Surrogate-model predictions

Compound, Symmetry, System, Theory, Remark, Result
α-Al2O3, R-3c, Ge on Al's site next to Sn on Al's site, estimated HSE06, -, "E_bind (Ge_Al^{•} + Sn_Al^{•} ⇌ (Ge_Al-Sn_Al)^{••}, positive means attraction) -0.45 eV"
4H-silicon carbide, -, substitutional Re impurity at the Si site neighboring a substitutional B impurity at the Si site (ReSi–BSi), ML-estimated HSE06, shallow levels aren't counted, E(2-/-) - E_VBM 3.12 eV